Surrogate-model predictions:

Calculations on the (001) surface of Rb6W2NO5 (I4/mmm) with ML-r2SCAN yield a surface energy γ of 0.14 J m-2. Calculations on a-Se0.75Sb0.15Ge0.1 with ML-r2SCAN (remark: a learned potential made the glass) yield a zero-frequency dielectric constant of 13.6. With ML-RPBE, we obtain for the (01-12) surface of HfZrN2 (R-3m) an energy of carbon adsorption with the revised Perdew–Burke–Ernzerhof (RPBE) functional of 2.88 eV. Calculations on interstitial H in RaO2 (C2/c) with ML-HSE06 (remark: further charges may be stable) yield a (1+/0) thermodynamic transition level above the valence band edge of 1.08 eV. With ML-r2SCAN, quasi-harmonic to first order, we obtain for rhombohedral In4CdAs4S (R3m) a direction-averaged linear expansion coefficient αL(300 K) computed with the r2SCAN functional of 5.4 ppm/°C. With ML-r2SCAN+rVV10, we obtain for a neutral V_Zn center in orthorhombic Zn9As2Se6 (Imm2) (under zinc-rich conditions) an E_form of 1.29 eV. With ML-r2SCAN, we obtain for orthorhombic RhNiY6(110) surface (Pmc2_1) a H adsorption energy (r2SCAN) of -1.17 eV. Calculations on a crystalline V3Ni/amorphous ZrO2 gate stack with ML-r2SCAN (remark: a learned potential made the glass) yield an unrelaxed work of separation of 3.84 J m-2. With ML-r2SCAN+rVV10, we obtain for monoclinic SnMg3SrNa2Se8 (P2/m) an estimated E_gap of 0.31 eV. With ML-r2SCAN+rVV10, we obtain for trigonal Mo2Pt(01-12) surface (P-3m1) a vacuum work function of 4.70 eV. With ML-r2SCAN+rVV10 with HSE06 band edges, we obtain for TiN(001) on Y2SiO5(001) (X2 oxyorthosilicate structure) a φBn of 2.25 eV. With ML-r2SCAN+rVV10, we obtain for hexagonal PbRuSn2Sr3Se10 (P-6m2) a formation enthalpy of -1.06 eV per atom.